Estimates, from a fitted model

For each compound: ML-estimated band gap [electron volts]; ML-estimated linear thermal expansion coefficient [×10⁻⁶ K⁻¹]; ML-estimated shear modulus μ [GPa]; ML-estimated Vickers hardness [gigapascals]
Sm0.8Gd0.2ClO (No. 129) | 5.06 15.6 41.5 3.0
RuS0.05O1.95 | 0.65 6.6 101 18
AlPd2AgS4 | 1.69 7.0 21.7 2.7
MnEu2Si2Se6O (No. 113) | 2.25 10.5 19.5 2.3
CdSn0.95Ti0.05P2 | 1.15 5.8 29.1 4.6
TaLaCO2 | 1.27 8.2 106 11
V7MnH2O15 | 1.09 9.3 51 8
Al2Cs2SeTe3 | 2.65 28.0 7.0 1.1
Ti3YLaNa2O10 | 3.45 12.4 73 7.1
Ga2Al8Sr3O18 | 5.79 6.5 48.1 8
ZnAgSbO3 | 2.63 10.5 20.2 3.2
YKSe2 | 3.27 16.5 24.9 1.6
Ga3TlK2SeS5 | 2.57 18.5 14.7 1.5
Cs0.75Rb0.25YZnSe3 (No. 63) | 2.49 20.7 16.3 1.8
GaCr4AsS9 | 1.10 10.6 38.2 4.6
HfSeO (No. 12) | 1.96 8.1 48.2 5.6